A fitted model's guesses for known or invented materials (not calculations).

crystalline TaTiC2 electrode on amorphous Al2O3 by ML-r²SCAN (remark: a learned potential made the glass; this method failed a lab check) => gate electrode EWF 3.9 eV
monoclinic Al3LaO6 (C2/c), V_Al^{×}, Al-rich growth conditions by ML-r²SCAN => defect formation energy 11.7 eV
Zn2SnS2Cl4 (P42/nmc) by ML-r2SCANh => estimated energy band gap 2.7 eV
hexagonal FeTaC (P-62m) by ML-r²SCAN => estimated energy band gap 0.0 eV
Ti8SnGe3Se3O (P2/m), (111) surface by ML-r²SCAN => E_surf 0.9 J m-2
orthorhombic Sn6Ti2Hf (Cmcm) by ML-r2SCAN+rVV10 => bulk elastic modulus 92 GPa
orthorhombic AgPS (Pnma), Si_S, under the most favorable growth conditions for the defect by ML-r2SCAN with HSE06 band edges (remark: further charges may be stable) => defect formation energy at mid-gap 2.8 eV
Ga2Ir (I4/mmm), Ga and Ir on each other's sites, charge: 0 by ML-r²SCAN => close anti-site pair energy 1.7 eV
Nb5Cr3AsO20 (Pnma) by ML-r2SCAN+U => ΔH_f -2.4 eV per atom
orthorhombic W2BaP2Se2 (Pmm2), T = 300 K by ML-r2SCAN+rVV10 => lattice contribution to thermal conductivity in the isotopically pure limit 6 W m-1 K-1
hexagonal Bi2Ge3O9 (P63/m), Pb_Bi by ML-r2SCAN with HSE06 band edges (remark: further charges may be stable) => (0/-) defect level above the top of the valence band 1.2 eV
tetragonal MnPt4La2Sb3 (I-4) by ML-r²SCAN => estimated energy band gap 0.0 eV
monoclinic ScBaNaSi2O7 (P21/m), (10-1) face, from the bulk band edges by ML-HSE06 => IP 7.1 eV
Mn (P63/mmc), dilute Zn solute by ML-r²SCAN => E_sol relative to the pure solute element -0.2 eV
SrCrO4 (Pnma) by ML-r²SCAN => high-frequency dielectric constant 3.4
trigonal SnPrNaSe3 (P3m1), (01-11) face by ML-r2SCAN+rVV10 (remark: 4f levels left out) => IP 4.5 eV
monoclinic C15H16N4O2 (Cc) by ML-r2SCAN+rVV10 => average electron effective mass 8 m0
cubic Bi2Se3 (Ia-3), Bi_i by ML-r2SCAN with HSE06 band edges (remark: further charges may be stable) => (+/0) defect level above the top of the valence band 1.1 eV
Ce(001) on In2O3(110) (bixbyite structure) by ML-r2SCAN+rVV10 (remark: this method failed a lab check) => work of separation W_sep 3.1 J m-2
tetragonal ZnBa2Br6 (I4/mmm), O_Br by ML-r2SCAN with HSE06 band edges (remark: further charges may be stable) => (+/0) defect level above the top of the valence band 1.1 eV
amorphous Sn0.57In0.34Si0.09O1.83 by ML-r²SCAN (remark: a learned potential made the glass) => ε(0) 14
rhombohedral Sn7Au6Si3P12 (R3) by ML-r2SCAN+rVV10 => bulk elastic modulus 75 GPa
Pd on GaN(0001) by ML-r2SCAN with HSE06 band edges (remark: this method failed a lab check) => Schottky barrier Φ_n 1.5 eV
tetragonal InCu2Ba2 (P4/mbm) by ML-r²SCAN => room-temperature resistivity 73 uOhm cm